ML-r²SCAN+rVV10 gives Si–Te–Se–S glass (16 at.% Si, 50 at.% Te, 18 at.% Se and 16 at.% S) (remark: a learned potential made the glass) a Young's modulus of 15.8 GPa.
ML-r²SCAN with HSE06 band edges predicts that N vacancy in Cu5H12C22IN22 [C2/m] (remark: further charges may be stable) has a (0/−1) defect level above the top of the valence band of 1.95 eV.
ML-DFT (r2SCAN) predicts that Rh2H3 [R-3c, rhombohedral] has an estimated bandgap of 0.00 eV.
an ML model of a dielectric-dependent hybrid + spin-orbit coupling gives Sr0.5Ca0.5Zr0.75Sn0.25O3/BaSnxTi1−xO3 (x = 0.25), pseudomorphic on Sr0.5Pb0.5HfO3(001) (remark: this method failed a lab check) a VBO (Sr0.5Ca0.5Zr0.75Sn0.25O3 − BaSn0.25Ti0.75O3) of -0.69 eV.
ML-hybrid DFT (HSE06) gives C_{Sb} in SbO5As [P212121, orthorhombic] (remark: further charges may be stable) a (0/−1) defect level above the top of the valence band of 1.83 eV.
ML-r²SCAN with HSE06's shift gives amorphous Ga85Mo11Zr4 oxide (remark: a learned potential made the glass; this method failed a lab check) an estimated E_Tauc of 3.85 eV.
ML-DFT (r2SCAN) predicts that crystalline Nb3VN4 on amorphous ZrO2 with 4.5 O/nm² between them (remark: a learned potential made the glass) has an unrelaxed interfacial separation energy per unit area of 4.21 J m-2.
ML-DFT (r2SCAN) predicts that Va_{Sr}^0 in strontium hexaaluminate (Al12SrO19) (Sr-rich chemical potentials) has an E_form of 10.53 eV.
ML-r²SCAN with HSE06 band edges predicts that S_{F} in Mg5B3O9F [Pnma, orthorhombic] (remark: further charges may be stable) has a (+1/0) defect level above the top of the valence band of 2.40 eV.
ML-DFT (r2SCAN) predicts that the (001) HfTmLiSe4 surface [P4122, tetragonal] has a surface formation energy of 0.49 J m-2.
ML-DFT (r2SCAN) gives AlLu on an amorphous SiO2 substrate (remark: a learned potential made the glass) an unrelaxed interfacial separation energy per unit area of 2.40 J m-2.
ML-DFT (PBEsol) gives CdNi2Ba [Pmma, orthorhombic] a compression modulus of 48.3 GPa.
ML-DFT (r2SCAN) gives Ti4NAs2 [Pbam, orthorhombic] a plasma frequency ωp of 2.45 eV.
ML-r²SCAN+rVV10 predicts that Cr (110)/MoSi2 (001) (remark: this method failed a lab check) has a W_sep of 4.22 J m-2.
ML-DFT (r2SCAN) gives SiAlYON glass (27.9 at.% Si, 9.4 at.% Al, 2 at.% Y, 36.4 at.% O and 24.3 at.% N) (remark: a learned potential made the glass) an estimated electronic gap counting tail states of 3.53 eV.
ML-DFT (r2SCAN) predicts that the (110) Cu3RhSm4 surface [Pmm2, orthorhombic] has a meta-GGA (r2SCAN) adsorption energy for *N of -1.40 eV.